Neither calculated nor measured, every value below is a machine-learned model's estimate of what the named method would find. Some random noise has been added.

With ML-predicted r2SCAN+rVV10, the relaxed separation work (lower of the values for leaving the impurity on the film or on the substrate) for an overlayer of CuAu(101) on Ta2C(01-11) (anti-CdI2 structure) with H at a coverage of 0.12 ML at the buried interface (remark: this method has passed no lab check, and failed one on pairs that react) is 2.59 J/m².
With exchange and correlation described by ML-predicted r2SCAN, the interface segregation energy (referenced to the dopant inside the semiconductor, negative if the best interface site attracts it) for one Bi atom in place of a host Si atom at the interface that SiGe(110) forms with Ru (hcp) (remark: an idealized interface) is -1.0 eV.
ML-predicted r2SCAN interfacial work of separation (both surfaces relaxed, impurity retained by the one that binds it more strongly) for Ni(111) on Hf-ended SrHfO3(101) (orthorhombic perovskite structure) with 1.1e15 atoms/cm² of Zr trapped beneath the film (remark: not checked against measurements): about 1.7 J/m2.
We report the ML-predicted r2SCAN work of separation for a layer of Rh(001) on a substrate of monazite-type LaPO4(010) with a sheet density of 7.0e14 H atoms per cm² sandwiched between them (remark: not checked against measurements) as 0.4 J/m2.
For silicon containing Ru at a site normally held by Si and the Au interstitial as nearest neighbours (remark: all defects neutral), we find the ML-predicted HSE06 defect-defect binding energy to be about 2.48 eV.
The ML-predicted HSE06 functional places the defect binding energy (pair and separate parts all uncharged, positive means bound) for a single Mn interstitial and the As_Se substitutional defect on neighbouring sites in ZnSe (F-43m) at 2.76 eV.
[ML-predicted r2SCAN] The relaxed work of adhesion for Zn(0001) deposited over 1.2e15 H atoms per square centimetre on rhombohedral trifluoride-type AlF3(01-12) (remark: not checked against measurements) is 0.3 J/m².
With ML-predicted HSE06, the neutral-interstitial binding energy for Ag at an interstitial site trapped by a vacancy decorated with four Sn on adjacent substitutional sites in germanium is about 1.5 eV.
We report the ML-predicted r2SCAN dopant segregation energy for a substitutional Be atom at the Si(111) face beneath a layer of Y5Ge3 (remark: an idealized interface) as -2.1 eV.
With exchange and correlation described by ML-predicted r2SCAN, the interfacial work of separation for a layer of Mo(110) on a substrate of MnP-type PtSi(111) with C impurities at 1.1e15 cm⁻² sandwiched between them (remark: not checked against measurements) is 0.95 J/m2.
When the vacancy-dopant cluster Ga3SnV in germanium (remark: all defects neutral) is treated with ML-predicted HSE06, the overall binding energy is about 2.5 eV.
For reference, the ML-predicted HSE06 vacancy-dopant cluster binding energy (amount by which the neutral cluster lies below all its isolated neutral parts) for a single ZnPV defect in Si is about 3.7 eV.
The ML-predicted HSE06 data give the pair binding energy (neutral charge states, negative if unbound) for Pt occupying one Mo site immediately neighbouring an added Ag atom on top of the layer in monolayer MoSe2 as 1.60 eV.
